Estimated by a model fitted to DFT

estimated HSE06 predicts that Mo on Hf's site next to Ti on Hf's site in monoclinic HfO2 (remark: shallow levels aren't counted) has a CBM-referenced depth of ε(-1/-2) of 0.92 eV.